Estimated by a model fitted to DFT

- HfZrO4 in Pc, C on O's site next to Sr on Hf's site, an ordered alloy: estimated hybrid DFT (HSE06) binding energy of the complex (C(O)⁺ + Sr(Hf)²⁻ -> (C(O)–Sr(Hf))⁻, > 0 is attractive) 0.97 eV
- monoclinic ZrO2 in #14, nearest-neighbor In(Zr)–C(O) pair: ML-estimated hybrid DFT (HSE06) binding energy of the complex (Fermi level at the host's own trapped hole's level, > 0 is attractive) 1.07 eV